1. BeMg₃S₄ in No. 121: ML-r2SCAN meta-GGA shear modulus 28.0 GPa
2. Al₁₀Ga₃HfZnZr in No. 156: ML-r2SCAN meta-GGA phonon-limited resistivity at 300 K 18.0 μΩ cm
3. (01-15) AlCo₂Ni₇Rh₉Si₃ surface in No. 166: ML-r2SCAN meta-GGA work function 4.75 eV
4. CaCe₃N₄ in No. 221: ML-DFT (PBEsol) formation energy -1.46 eV/atom
5. CaSn3O(PO4)3 in P21/m, (20-1) surface: ML-r2SCAN meta-GGA work function 5.63 eV
6. Br₆Cs₅Tl in No. 12: ML-HSE06 hybrid DFT estimated band gap 5.13 eV
7. a-Se₆₂Ge₂₃Sb₁₅: ML-r2SCAN meta-GGA (remark: a learned potential made the glass) static dielectric constant 13.5
8. interface of β-Al₁.₂₅In₀.₂₅Ga₀.₅O₃ with β-Al₀.₅In₀.₂₅Ga₁.₂₅O₃ on a (010) β-Ga₂O₃ substrate: an ML model of a dielectric-dependent hybrid with spin–orbit coupling (remark: this method failed a lab check) electron barrier from the first layer into the second -0.52 eV
9. Nb9Sn3Rh3S26 in P63/mcm: ML-r2SCAN meta-GGA bulk modulus 45.6 GPa
10. OsAu/amorphous ZrO₂ interface: ML-r2SCAN meta-GGA (remark: a learned potential made the glass; this method failed a lab check) effective work function 4.64 eV
11. barium metatitanate in No. 87, titanium self-interstitial (Tiᵢ), optimal growth conditions for forming the defect: ML-r2SCAN with HSE06 band edges (remark: further charges may be stable) formation energy with Fermi level in mid gap -2.06 eV
12. AuGa₃Y in No. 65: ML-r2SCAN meta-GGA formation energy -0.58 eV/atom
13. a-Si₀.₅₆Y₀.₄₄O₀.₈₉N₀.₅₉: ML-r2SCAN meta-GGA (remark: a learned potential made the glass) estimated gap with tail states 3.45 eV
14. Pm2Sm3Y5O20 in R3c, Mg on Sm's site: ML-r2SCAN with HSE06 band edges (remark: further charges may be stable; 4f levels left out) transition level above valence band (0/-1) 1.33 eV
15. 1L-phosphorene on a CoSi₂ (111) electrode: ML-r2SCAN+rVV10 unrelaxed work of separation 1.28 J/m²
16. Al₉LaSr₂ in No. 166: ML-r2SCAN meta-GGA estimated band gap 0.00 eV
17. O₇Sb₂Sn in No. 15: ML-r2SCAN meta-GGA static dielectric constant 12.3
18. Fm-3m NiSi2(110) on Pnma LaLuO3(001): ML-r2SCAN+rVV10 with HSE06 band edges (remark: this method failed a lab check) electron barrier 2.90 eV
19. K2PdAs2 in Cmcm: ML-r2SCAN and r2SCAN+rVV10 electronic permittivity 7.76
20. (1 0 2) BiPd₆Zr surface in No. 123: ML-r2SCAN meta-GGA surface energy 1.40 J/m2
21. a-Si₀.₆₈Ta₀.₂₆Mg₀.₀₆O₁.₆₉N₀.₂₅: ML-r2SCAN meta-GGA (remark: a learned potential made the glass) formation energy -2.62 eV/atom
22. 6H-SiC (000-1) covered by Fe₂As: ML-r2SCAN meta-GGA interface energy 2.49 J/m²
23. Nb (110)/TaN (10−11) (ε-TaN structure): ML-r2SCAN+rVV10 (remark: this method failed a lab check) work of separation 4.03 J/m²
24. Ba2YRhO5 in P21/m, (101) surface: ML-r2SCAN meta-GGA ionization energy 2.35 eV
25. a-In₂O₃-HfO₂-WO₃ (molar ratio 57.5:23.6:18.9): ML-r2SCAN+rVV10 (remark: a learned potential made the glass) formation energy -2.18 eV/atom
26. Cmcm Pd3Te2(010) on Fd-3m Si(100), fit 3: ML-r2SCAN+rVV10 with HSE06 band edges (remark: this method failed a lab check) electron barrier 0.60 eV
27. HO₈P₃ in No. 11: ML-r2SCAN+rVV10 (remark: without LO-TO splitting) highest zone-center phonon frequency 3055 cm-1
28. As₄CdO₂₄P₂Ti₄ in No. 2: ML-HSE06 hybrid DFT electronic permittivity 3.42
29. Li₂NdS₄Sc in No. 8: ML-r2SCAN+rVV10 bulk modulus 61 GPa
30. rhombohedral Al₂O₃ (0001) deposited on cubic Dy₂O₃ (110): ML-r2SCAN+rVV10 with HSE06 band edges (remark: 4f levels left out) valence offset (film less substrate) -0.72 eV
31. Bi₂NiO₆Tc in No. 160: ML-HSE06 hybrid DFT estimated band gap 2.42 eV
32. (01-11) AlB₃Ga₂ surface in No. 164: ML-r2SCAN meta-GGA work function 4.23 eV